| Compound | Space group | Theory | Excess of the least direct gap over the band gap by DD-r2SCANH [eV] |
|---|---|---|---|
| ZnAlGaS4 | Imm2, orthorhombic | ML-DD-r2SCANH with spin-orbit coupling | 0.008 |